| Compound | Symmetry | Functional | Imaginary part of the interband dielectric function at 1.25 eV |
|---|---|---|---|
| PtAlO<sub>2</sub> | P6<sub>3</sub>/mmc, hexagonal | ML-r2SCAN meta-GGA | 2.94 |
| BiNi2O4 | Fd-3m | ML-r2SCAN+U | 3.59 |
| BaLaGa4 | Cm | ML-r2SCAN meta-GGA | 22.7 |
| Mn<sub>2</sub>NF<sub>3</sub> | F-43m, cubic | ML-r2SCAN+U+rVV10 | 3.01 |
| LaRuGa | P4/nmm, tetragonal | ML-r2SCAN meta-GGA | 28.1 |
| YPd<sub>2</sub>AgGa<sub>2</sub> | P-3m1, trigonal | ML-r2SCAN meta-GGA | 19.9 |
| Ir<sub>3</sub>Co | R-3m, rhombohedral | ML-r2SCAN meta-GGA | 55.2 |
| Hf<sub>2</sub>CuSc<sub>7</sub> | R-3m, rhombohedral | ML-r2SCAN meta-GGA | 27.8 |